# A fitted model's guesses for real and hypothetical materials (not calculations)

Al3Sc(111) deposited on CaWO4(001) was studied in ML-r2SCAN+rVV10 (remark: this method failed a lab check), where its ideal work of separation (W_sep) equals 0.77 J/m2.

Mo(110) deposited on MgSiN2(100) was studied in ML-r2SCAN+rVV10 with HSE06 band edges, where its n-type SBH equals 2.79 eV.

Within ML-HSE06 hybrid DFT, Rb7NaInGa7Te8 (space group P-1) is found to have a formation energy per atom of -0.72 eV/atom.

Within ML-DFT (PBEsol), the (10-10) surface plane of Y2Ru (space group P-62m) is found to have a work function of 2.87 eV.